Predictions of a model fitted to DFT for known or invented materials (not first-principles results)

When a SeO2(100)/Cu3VSe4(100) stack, fit 2 is calculated with ML-r2SCAN+rVV10 (remark: this method failed a lab check), the work per unit area to separate the interface into two free surfaces is 0.4 J/m².
We ran ML-r2SCAN on Al2O3 with a HfTi metal gate (remark: a learned potential made the glass) and found that its work per unit area to separate the interface without relaxation is 4.1 J/m².
We ran ML-r2SCAN, quasi-harmonic to first order on orthorhombic TcHfBa2O6 [#58] and found that its r2SCAN-calculated average linear thermal expansivity at T = 300 K is 7 ppm/K.
When orthorhombic AlLiGeO4 [#62] is calculated with ML-r2SCAN, the hole effective mass mh* is 2.8 m_0.
We ran ML-HSE06 on rhombohedral Al2Ti3C2 [#166] and found that its estimated VBM–CBM gap is 0.0 eV.
We ran ML-r2SCAN on the (10-1) surface of La4SnSi [P21/m] and found that its surface formation energy is 0.8 J/m².
We ran ML-r2SCAN+rVV10 on In24Sb13Te52Se11 glass (remark: a learned potential made the glass) and found that its Young's modulus of elasticity is 24 GPa.
We ran ML-HSE06 + SOC on the junction between GaSb0.5As0.5 and Hg0.5Cd0.5S0.6875Se0.3125, (001) orientation, at the in-plane lattice constant of InAs (remark: this method failed a lab check) and found that its band offset VBM(first layer) − VBM(second layer) is 1.1 eV.